Machine-learning estimates, not calculations

crystal  functional  remark  work of separation (WoS) [J m⁻²]
P6_3mc MgTe(10-10) with a P-6m2 WC(10-11) overlayer  ML-predicted r2SCAN+rVV10  this method failed a lab check: work of separation  1.42
Fm-3m Al(110) with an Im-3m Fe(111) overlayer  ML-predicted r2SCAN+rVV10  -  4.07
Fm-3m Ca(110) with a P4/mbm Nb3B2(100) overlayer  ML-predicted r2SCAN+rVV10  -  2.31
Fdd2 Y3Ge5(001) on P4mm BaTiO3(100)  ML-predicted r2SCAN+rVV10  this method failed a lab check: work of separation  1.26
Pm-3m TiIr3(110) with a P6_3/mmc AlTi4N3(0001) overlayer  ML-predicted r2SCAN+rVV10  -  5.89
P6_3mc MoN(11-20) with a P6/mmm SrAg5(0001) overlayer  ML-predicted r2SCAN+rVV10  -  2.53
P-3m1 MgCl2(0001) with a P6_3/mmc BaAgSb(0001) overlayer  ML-predicted r2SCAN+rVV10  -  0.26
I4_1/amd CaCrO4(100) with a R-3m RbHoSe2(0001) overlayer  ML-predicted r2SCAN+rVV10  -  0.33
Pnma Ca3SiO(001) on I-43d Th3Sb4(110)  ML-predicted r2SCAN+rVV10  -  1.22
Fm-3m Rb2TeCl6(110) with a Fm-3m K2SnCl6(110) overlayer  ML-predicted r2SCAN+rVV10  -  0.34
Pm-3n Mo3Ge(100) on Pm-3m BaNbO3(111)  ML-predicted r2SCAN+rVV10  -  3.12
Fm-3m ThN(100) on R-3c InF3(10-14)  ML-predicted r2SCAN+rVV10  this method failed a lab check: work of separation  4.02
Pnnm RuSb2(010) with a P-3m1 SiTe2(10-10) overlayer  ML-predicted r2SCAN+rVV10  this method failed a lab check: work of separation  0.88
Cmcm NbB(001) on Cmcm LaRh(010)  ML-predicted r2SCAN+rVV10  -  2.58
Fm-3m Ac(111) with a P6_3/mmc Ru(10-11) overlayer  ML-predicted r2SCAN+rVV10  -  3.48
Pm-3m TiRu(110) with a Fd-3m YNi2(110) overlayer  ML-predicted r2SCAN+rVV10  -  4.15
Im-3m Na(110) on Pnma IrSi(101)  ML-predicted r2SCAN+rVV10  -  1.76
Fm-3m Pd(100) with an I4_1/amd Mo2N(001) overlayer  ML-predicted r2SCAN+rVV10  -  3.83
I4/mmm Pt2Si(101) on P-3m1 Ge2As2Te5(0001)  ML-predicted r2SCAN+rVV10  this method failed a lab check: work of separation  1.31
P21/m Ir4Si5(001) on I-42m Cu2CdGeTe4(001)  ML-predicted r2SCAN+rVV10  this method failed a lab check: work of separation  1.4
Pm-3m LuPd(110) with a P6_3/mmc NbSe2(0001) overlayer  ML-predicted r2SCAN+rVV10  -  2.18
I-42d MgGeP2(100) with a P-3m1 Sm2O2S(0001) overlayer  ML-predicted r2SCAN+rVV10  -  0.74
I4_1/amd TiO2(101) with a Cmcm Hf3AlN(001) overlayer  ML-predicted r2SCAN+rVV10  this method failed a lab check: work of separation  2.36
Fm-3m HoAs(100) with a P6_3/mmc Pt2B(0001) overlayer  ML-predicted r2SCAN+rVV10  -  2.32
Pnma Pt2Ge3(100) with a P6_3/mmc Ti2AlC(0001) overlayer  ML-predicted r2SCAN+rVV10  -  4.16
I-42d SiO2(101) with a P4_2/mnm MoO2(101) overlayer  ML-predicted r2SCAN+rVV10  this method failed a lab check: work of separation  2.79
Fm-3m ThGe(100) with a Fm-3m Co(111) overlayer  ML-predicted r2SCAN+rVV10  -  3.1
Pnma Co2Si(100) with a P6_3/mmc Pm(0001) overlayer  ML-predicted r2SCAN+rVV10  -  4.14
Imma Zn2SnO4(001) [spinel (100)] with a F-43m CdSe(100) overlayer  ML-predicted r2SCAN+rVV10  -  1.17
P-4m2 AlGaAs2(112) [zincblende (110)] on F-43m AlAs(110)  ML-predicted r2SCAN+rVV10  -  1.91
Cmcm ScGe(001) on I4/mcm CoSn2(110)  ML-predicted r2SCAN+rVV10  -  1.88
R-3m RbLaS2(0001) with an I4_1/amd Mo2N(001) overlayer  ML-predicted r2SCAN+rVV10  this method failed a lab check: work of separation  0.27